Crystal  Space group  Method  Result
V17Ti7O56  P-6  ML-r²SCAN+U  hole effective mass 15 m_0
CsKRbYH3F3  I222  ML-r2SCAN  hole effective mass 2.6 m_0
WNaBr6  C2/c  ML-r²SCAN+rVV10  hole effective mass 4 m_0
Li4Mg2SiSnTe8  P42nm  ML-r²SCAN+rVV10  hole effective mass 0.8 m_0
AlMgLiSe3  Cm  ML-r2SCAN  hole effective mass 1.2 m_0
Li2Rb2TeSe  P4mm  ML-r²SCAN+rVV10  hole effective mass 1.1 m_0
SrTeO4  C2  ML-r²SCAN+U  hole effective mass 4 m_0
Ba3(AsO4)2  P21/c  ML-r2SCAN  hole effective mass 12 m_0
BaSb6O20P4  P-1  ML-r2SCAN  hole effective mass 4 m_0
NbTiGdO6  Pnc2  ML-r2SCAN  hole effective mass 4 m_0
C8H7BrO2  P21  ML-r²SCAN+rVV10  hole effective mass 7 m_0
Fr2KAl3F12  R-3m  ML-r2SCAN  hole effective mass 18 m_0
C6H8Cl2LiN4  P-1  ML-r²SCAN+rVV10  hole effective mass 8 m_0
In2MgBa2Se6  C2/m  ML-r²SCAN+rVV10  hole effective mass 0.9 m_0
NpK2F8  I4/mmm  ML-r2SCAN  hole effective mass 29 m_0
InSr2SbTe5  Cmc21  ML-r²SCAN+rVV10  hole effective mass 0.5 m_0
Cd3Na2Cl8  R-3m  ML-r²SCAN+U  hole effective mass 4 m_0
Na2Ba5Mg3H18  R-3  ML-r2SCAN  hole effective mass 1.4 m_0
PtPb2O6  P-3m1  ML-r2SCAN  hole effective mass 3.0 m_0
AgVO2(NO3)2  P212121  ML-r2SCAN  hole effective mass 11 m_0
NH4HSiO3  Pccn  ML-r²SCAN+rVV10  hole effective mass 9 m_0
MoSc6I10  P-1  ML-r²SCAN+rVV10  hole effective mass 3 m_0
VNbRb4O2F9  C2/c  ML-r2SCAN  hole effective mass 48 m_0
TaGaSc2O6  R3  ML-r²SCAN+U  hole effective mass 2.1 m_0
AsTeBr  P3m1  ML-r²SCAN+rVV10  hole effective mass 0.7 m_0
VLaO4  I41/a  ML-r2SCAN  hole effective mass 3 m_0
PuCl4  I41/amd  ML-r²SCAN+rVV10  hole effective mass 4 m_0
Cu4MgLa2O9  P1  ML-r2SCAN  hole effective mass 6 m_0
Sn5CaTe6  C2/m  ML-HSE06 with spin-orbit coupling where it matters, averaged at 300 K, over all directions  average hole effective mass (HSE06) 0.12 m_0
W3ZrSe3S5  R-3m  ML-r2SCAN  hole effective mass 0.8 m_0
P22H20N2Br8  P-1  ML-r²SCAN+rVV10  hole effective mass 4 m_0
BeLiO2H5F4  Pna21  ML-r2SCAN  hole effective mass 18 m_0